Estimates for ideal, clean interfaces

Compound & Theory & Remark & W$_{sep}$ [J m-2] \\
\hline
P42/mnm MnO2(110) on F-43m SiC(110) & surrogate r2SCAN+rVV10 & - & 2.17 \\
Hf(0001) on ZrO$_2$(001) (tetragonal zirconia structure) & surrogate r2SCAN+rVV10 & this method failed a lab check: a work of adhesion's change between two substrates & 2.6 \\
Fm-3m NiSi2(110) on P21/c Pd7Se2(001) & surrogate r2SCAN+rVV10 & - & 2.61 \\
I4/m Ti$_4$O$_5$(100)/I4/mmm Ba$_2$ZrO$_4$(001) & surrogate r2SCAN+rVV10 & this method failed a lab check: work of separation & 1.57 \\
P4$_2$/mnm MoO$_2$(100)/Fm$\bar{3}$m Ir(100) & surrogate r2SCAN+rVV10 & - & 2.72 \\
P$\bar{4}$2$_1$c Pd$_4$Se(110)/R$\bar{3}$m Sr$_3$V$_2$O$_8$(01$\bar{1}$2) & surrogate r2SCAN+rVV10 & this method failed a lab check: work of separation & 1.21 \\
Pnma Ni2Si(101) on I-42d MgSiAs2(110) & surrogate r2SCAN+rVV10 & this method failed a lab check: work of separation & 2.08 \\
Co(0001) on ZrO2(110) (polar orthorhombic hafnia structure) & surrogate r2SCAN+rVV10 & this method failed a lab check: a work of adhesion's change between two substrates & 1.71 \\
I4/mmm Sr3Ti2O7(001) on I-42m Cu2CdSnTe4(103) & surrogate r2SCAN+rVV10 & - & 0.36 \\
Pm$\bar{3}$m FeRh(111)/Fm$\bar{3}$m BaTe(100) & surrogate r2SCAN+rVV10 & this method failed a lab check: work of separation & 1.41 \\
P$\bar{6}$m2 NbN(10$\bar{1}$0)/Pm$\bar{3}$m NiAl(110) & surrogate r2SCAN+rVV10 & - & 2.31 \\
Cmcm YSi(001)/Fm$\bar{3}$m TbAs(100) & surrogate r2SCAN+rVV10 & - & 1.31 \\